# Predictions of a model fitted to DFT for possibly hypothetical materials

ML-DFT (r2SCAN) run on Sr2Pt3O8 [#12] finished: rigidity modulus = 39 GPa
ML-r²SCANh run on K2ZnTi10O22 [#2] finished: static relative permittivity = 27
ML-hybrid DFT (HSE06) run on Ca3HfZr2N6 [C2/m], interstitial H (remark: further charges may be stable) finished: ε(0/+1) − Ev = 1.4 eV
ML-DFT (r2SCAN) run on 4H-SiC(0001) with a Zr2Pd overlayer finished: interface energy E_int = 1.0 J/m²
ML-DFT (r2SCAN) run on In0.56W0.3Ga0.14O1.95 glass (remark: a learned potential made the glass) finished: DC dielectric constant = 14
ML-r²SCAN+rVV10 run on TaN(10-10) (P-62m) on a ZnAs(001) substrate (remark: this method failed a lab check) finished: work of separation = 2.4 J/m²
ML-DFT (r2SCAN) run on Ni2Mg4Pt3 [#12] finished: plasma frequency = 4.6 eV
ML-r²SCAN+rVV10 run on Fr3Sr2Cl2F5 [#139] finished: effective hole mass = 6 m₀
ML-DFT (r2SCAN) run on GaFe2Ni4Ir [#157] finished: plasma frequency = 4.6 eV
ML-DFT (r2SCAN) run on InGaP2(110) with an YIn3 overlayer finished: interface energy E_int = 0.3 J/m²
ML-HSE06 + SOC run on Al0.625Ga0.375As0.375P0.625/Si0.46875Ge0.40625Sn0.125 on Si0.5Ge0.5(110) (remark: this method failed a lab check) finished: conduction band discontinuity ΔEc (positive if higher in the second layer) = -0.3 eV
ML-r²SCAN+rVV10 with HSE06 band edges run on Sr3Ti2O7(001) with a TiGe2(111) overlayer (remark: this method failed a lab check) finished: Schottky barrier to the conduction band = 0.5 eV
an ML model of a dielectric-dependent hybrid + SOC run on interface of SrZr0.75Hf0.25O3 with CaHf0.5Ti0.5O3, pseudomorphic on YAlO3(001) (remark: this method failed a lab check) finished: valence band discontinuity ΔEv (positive if higher in the first layer) = -0.2 eV
ML-r²SCAN with HSE06 band edges run on Sc2WO6 [#136], Nb dopant on a Sc site (Nb_Sc) (remark: further charges may be stable) finished: ε(0/+1) − Ev = 3.3 eV
ML-DFT (r2SCAN) run on CuCd2AlS4 [#8] finished: mean κ_lat at 300 K with no phonon–isotope scattering (r2SCAN phonon BTE) = 2.8 W m⁻¹ K⁻¹
ML-r²SCAN with HSE06 band edges run on Pb3GeTe4 [#5], interstitial H atom (H_i) (remark: further charges may be stable) finished: ε(0/+1) − Ev = 0.6 eV
ML-r²SCAN with HSE06's shift run on titanium lanthanum hafnium oxynitride glass (La/(Ti+La+Hf) = 0.32, Hf/(Ti+La+Hf) = 0.27, N/(N+O) = 0.45) (remark: a learned potential made the glass; this method failed a lab check) finished: predicted optical band gap Eg from the Tauc plot = 3.2 eV
ML-r²SCAN+rVV10 run on Sb0.44Ag0.25Se0.25Sn0.06 glass (remark: a learned potential made the glass) finished: modulus of elasticity = 36 GPa
ML-DFT (r2SCAN) run on KCuPaTe3 [#63] finished: effective hole mass = 18 m₀
ML-r²SCAN+rVV10 run on KAgTe4 [#19], T/K = 300 finished: lattice thermal conductivity without isotope scattering = 0.4 W m⁻¹ K⁻¹
ML-DFT (r2SCAN) run on Ba4In2AsP4 [P21], at 300 K finished: lattice thermal conductivity without isotope scattering = 1.0 W m⁻¹ K⁻¹
an ML model of a calculation of effective masses (r²SCAN on HSE06's structure, without spin-orbit coupling) run on CdGa4O7 [#15] finished: average hole effective mass = 2.7 m₀
ML-hybrid DFT (HSE06) run on ordered Zr2Sn0.5Ge0.5C [#38] finished: predicted band-gap energy = 0.0 eV
ML-r²SCAN on a learned potential's paths run on KY4Ge5 [#63], migration of the Y vacancy, path: the easiest finished: diffusion energy barrier = 1.6 eV
ML-r²SCAN+rVV10 run on ordered Sr0.5Ca0.5La2S4 [#160] finished: bulk modulus B = 53 GPa
ML-r²SCAN with HSE06 band edges run on Na4Pt3TiO8 [C2/m], interstitial Pd, in the growth that favours it most (remark: further charges may be stable) finished: defect formation energy at mid-gap = 3.4 eV
ML-hybrid DFT (HSE06) run on RbHgTiO3 [#74] finished: predicted band-gap energy = 3.3 eV
ML-DFT (r2SCAN) run on Ni0.53B0.47 glass (remark: a learned potential made the glass) finished: energy of formation from the elements = -0.1 eV/atom
ML-r²SCAN+rVV10 run on BiAsSe3 (11-20) [#160], from the bulk band edges finished: VBM depth below vacuum = 5.2 eV
an ML model of a dielectric-dependent hybrid + SOC run on interface of Ba0.5Sr0.5ZrO3 with La0.5Y0.5LuO3, pseudomorphic on Ba0.5Pb0.5Hf0.75Sn0.25O3(001) (remark: this method failed a lab check) finished: valence band discontinuity ΔEv (positive if higher in the first layer) = -0.8 eV
ML-hybrid DFT (HSE06) run on Cu2TaS4 [I-42m] finished: predicted band-gap energy = 0.0 eV
an ML model of a dielectric-dependent hybrid + SOC run on K0.5Ag0.5NbO3/Ba0.5Sr0.5Hf0.25Ti0.75O3 on Ca0.5Pb0.5HfO3(001) (remark: this method failed a lab check) finished: valence band discontinuity ΔEv (positive if higher in the first layer) = 0.3 eV